## Al2Se5 in I4/m, no. 87, for T = 300 K
ML-r2SCAN+rVV10 results
Wigner coherence term as a percentage of total κ_L: 3

## BiGa4AlCaS10 in P-6m2, no. 187, for T = 300 K
ML-r²SCAN results
Wigner coherence term as a percentage of total κ_L: 10

## BiAl2P in I-42d, no. 122, for T = 300 K
ML-r2SCAN+rVV10 results
Wigner coherence term as a percentage of total κ_L: 0

## Ru2CaO5 in Pmmn, no. 59, for T = 300 K
ML-r2SCAN+U results
Wigner coherence term as a percentage of total κ_L: 4

## YAlAs2O8 in I-4m2, no. 119, for T = 300 K
ML-r²SCAN results
Wigner coherence term as a percentage of total κ_L: 8

## SnCuIrTi in F-43m, no. 216, for T = 300 K
ML-r²SCAN results
Wigner coherence term as a percentage of total κ_L: 12

## AcS2 in C2/m, no. 12, for T = 300 K
ML-r2SCAN+rVV10 results
Wigner coherence term as a percentage of total κ_L: 2

## V2Sr2BaO8 in I-42d, no. 122, for T = 300 K
ML-r²SCAN results
Wigner coherence term as a percentage of total κ_L: 34

## RbCaYBr6 in P-31c, at 300 K
ML-r2SCAN+rVV10 results
Wigner coherence term as a percentage of total κ_L: 32

## Nb4Sc3AsO13 in P6322, no. 182, for T = 300 K
ML-r²SCAN results
Wigner coherence term as a percentage of total κ_L: 32

## Ta4FeMnO12 in Cmmm, no. 65, for T = 300 K
ML-r2SCAN+U results
Wigner coherence term as a percentage of total κ_L: 11

## Ca4N2Te in Cmcm, no. 63, for T = 300 K
ML-r²SCAN results
Wigner coherence term as a percentage of total κ_L: 11

## Ca5HfMn8O17 in Cm, at 300 K
ML-r2SCAN+U results
Wigner coherence term as a percentage of total κ_L: 19

## ordered Cr2Se1.5S1.5 in R3, no. 146, for T = 300 K
ML-r²SCAN results
Wigner coherence term as a percentage of total κ_L: 1

## MoTa2O6 in P-1, no. 2, for T = 300 K
ML-r2SCAN+U results
Wigner coherence term as a percentage of total κ_L: 2

## SrGeN2 in Cmce, no. 64, for T = 300 K
ML-r²SCAN results
Wigner coherence term as a percentage of total κ_L: 12

## ZrAl2S4 in P-1, no. 2, for T = 300 K
ML-r²SCAN results
Wigner coherence term as a percentage of total κ_L: 5

## Ca8H12Br3Cl in Cm, no. 8, for T = 300 K
ML-r²SCAN results
Wigner coherence term as a percentage of total κ_L: 15

## Ag2CaSiS4 in Pna21, at 300 K
ML-r²SCAN results
Wigner coherence term as a percentage of total κ_L: 43

## PtCoLa2O6 in P21/c, no. 14, for T = 300 K
ML-r2SCAN+U results
Wigner coherence term as a percentage of total κ_L: 8

## CdY2Te4 in Fd-3m, no. 227, for T = 300 K
ML-r2SCAN+rVV10 results
Wigner coherence term as a percentage of total κ_L: 6

## Lu2CuO4 in I41/amd, no. 141, for T = 300 K
ML-r²SCAN results
Wigner coherence term as a percentage of total κ_L: 10

## Sr3B2N4 in P1, no. 1, for T = 300 K
ML-r²SCAN results
Wigner coherence term as a percentage of total κ_L: 19

## GaMn2MgS6 in P1, no. 1, for T = 300 K
ML-r2SCAN+U results
Wigner coherence term as a percentage of total κ_L: 8

## SmSI-type hafnium chloronitride, for T = 300 K
ML-r2SCAN+rVV10 results
Wigner coherence term as a percentage of total κ_L: 0

## Ca2SiB2O7 in P-421m, at 300 K
ML-r²SCAN results
Wigner coherence term as a percentage of total κ_L: 6

## CuPd2S3 in P21/c, at 300 K
ML-r²SCAN results
Wigner coherence term as a percentage of total κ_L: 3

## UPdPbO6 in P312, no. 149, for T = 300 K
ML-r²SCAN results
Wigner coherence term as a percentage of total κ_L: 8

## Nb3UNa3O12 in R3m, no. 160, for T = 300 K
ML-r²SCAN results
Wigner coherence term as a percentage of total κ_L: 46

## CrO4Te in P21/c, no. 14, for T = 300 K
ML-r2SCAN+U results
Wigner coherence term as a percentage of total κ_L: 4

## Co3AuO8 in C2/m, no. 12, for T = 300 K
ML-r2SCAN+U results
Wigner coherence term as a percentage of total κ_L: 1

## Al6MgNa2O11 in Im-3m, no. 229, for T = 300 K
ML-r²SCAN results
Wigner coherence term as a percentage of total κ_L: 14